Machine-learning estimates, not calculations

When fcc cobalt(100) on CoPt(001) is calculated with ML-predicted r2SCAN+rVV10, the work of separation is 4.7 J/m^2.
When P213 CoSi(100) on I4/mmm PbF4(001) is calculated with ML-predicted r2SCAN+rVV10 (remark: this method failed a lab check: work of separation), the work of separation is 2.3 J/m^2.
We ran ML-predicted r2SCAN+rVV10 on iron monoboride (110) on aluminum(111) and found that its work of separation is 3.1 J/m^2.
We ran ML-predicted r2SCAN+rVV10 on dihafnium silicide (001) on rubidium calcium fluoride (110) (remark: this method failed a lab check: work of separation) and found that its work of separation is 1.1 J/m^2.
When thulium(10-10) on tetragonal zirconia(100) is calculated with ML-predicted r2SCAN+rVV10 (remark: this method failed a lab check: work of separation), the work of separation is 2.1 J/m^2.
When R-3m Pt3Te4(0001) on Fd-3m HfMo2(111) is calculated with ML-predicted r2SCAN+rVV10, the work of separation is 2.5 J/m^2.
When the aluminum(001)/Ta-terminated ε-Fe2N-type ditantalum nitride (0001) interface is calculated with ML-predicted r2SCAN+rVV10 (remark: this method has passed no lab check, and failed one on pairs that react), the work of separation is 4.3 J/m^2.
When lithium cyanamide (101) on CaPtO3(010) is calculated with ML-predicted r2SCAN+rVV10, the work of separation is 1.5 J/m^2.
When lead(100) on iron(111) is calculated with ML-predicted r2SCAN+rVV10, the work of separation is 2.4 J/m^2.
When P4132 Nb3Al2C(110) on P213 PdGa(110) is calculated with ML-predicted r2SCAN+rVV10, the work of separation is 3.5 J/m^2.
When PdHg(110) on Co2MnGe(110) is calculated with ML-predicted r2SCAN+rVV10, the work of separation is 2.6 J/m^2.
We ran ML-predicted r2SCAN+rVV10 on titanium disilicide (111) [Fddd] on strontium titanate (100) (remark: this method failed a lab check: work of separation) and found that its work of separation is 1.2 J/m^2.
When titanium diboride (10-11) on NbPd3(001) is calculated with ML-predicted r2SCAN+rVV10, the work of separation is 4.6 J/m^2.
We ran ML-predicted r2SCAN+rVV10 on the niobium(110)/MnP-type palladium monosilicide (111) interface (remark: this method has passed no lab check, and failed one on pairs that react) and found that its work of separation is 3.8 J/m^2.
When Fm-3m LiI(110) on P42/mnm GeO2(110) is calculated with ML-predicted r2SCAN+rVV10, the work of separation is 0.9 J/m^2.
When Ta2Te3(20-1) on lanthanum dihydride (111) is calculated with ML-predicted r2SCAN+rVV10, the work of separation is 1.1 J/m^2.
When Sb(0001) on Pt-ended PtCoO2(0001) (delafossite structure) is calculated with ML-predicted r2SCAN+rVV10 (remark: this method has passed no lab check, and failed one on pairs that react), the work of separation is 2.9 J/m^2.
When P6/mmm YGa2(0001) on Fm-3m ZrO2(111) is calculated with ML-predicted r2SCAN+rVV10 (remark: this method failed a lab check: work of separation), the work of separation is 1.5 J/m^2.
We ran ML-predicted r2SCAN+rVV10 on titanium ditelluride (0001) on CaZnF4(112) (remark: this method failed a lab check: work of separation) and found that its work of separation is 0.3 J/m^2.
We ran ML-predicted r2SCAN+rVV10 on cadmium bromide (0001) on Ca3SiO(110) and found that its work of separation is 0.4 J/m^2.
When TiRu(100) on calcium oxide (100) is calculated with ML-predicted r2SCAN+rVV10 (remark: this method failed a lab check: work of separation), the work of separation is 1.3 J/m^2.
When BaAgP(10-10) on magnesium fluoride (110) is calculated with ML-predicted r2SCAN+rVV10, the work of separation is 0.3 J/m^2.
When aluminum(110) on lead iodide (0001) [4H polytype] is calculated with ML-predicted r2SCAN+rVV10 (remark: this method failed a lab check: work of separation), the work of separation is 0.3 J/m^2.
When VFeSb(110) on indium nitride (11-20) is calculated with ML-predicted r2SCAN+rVV10, the work of separation is 2.3 J/m^2.
We ran ML-predicted r2SCAN+rVV10 on vanadium nitride (100) on tantalum nitride (11-20) [P-6m2] and found that its work of separation is 3.5 J/m^2.
When the cerium(001)/orthorhombic perovskite-type yttrium orthoaluminate (010) interface is calculated with ML-predicted r2SCAN+rVV10 (remark: this method failed a lab check: a work of adhesion's change between two substrates), the work of separation is 2.9 J/m^2.
When the lead(001)/monazite-type lanthanum phosphate (001) interface is calculated with ML-predicted r2SCAN+rVV10 (remark: this method failed a lab check: a work of adhesion's change between two substrates), the work of separation is 0.4 J/m^2.
We ran ML-predicted r2SCAN+rVV10 on the CuAu(101)/ZrO2-terminated cubic perovskite-type barium zirconate (001) interface (remark: this method failed a lab check: a work of adhesion's change between two substrates) and found that its work of separation is 1.1 J/m^2.
When PdCoO2(0001) on scandium trialuminide (111) is calculated with ML-predicted r2SCAN+rVV10, the work of separation is 5.7 J/m^2.
When Pnnm CaCl2(100) on C2/m BiSe2(10-1) is calculated with ML-predicted r2SCAN+rVV10, the work of separation is 0.5 J/m^2.
We ran ML-predicted r2SCAN+rVV10 on R3m NiS(11-20) on P4mm BaTiO3(100) (remark: this method failed a lab check: work of separation) and found that its work of separation is 0.8 J/m^2.
When tungsten disilicide (001) on TaMoN(001) is calculated with ML-predicted r2SCAN+rVV10, the work of separation is 2.9 J/m^2.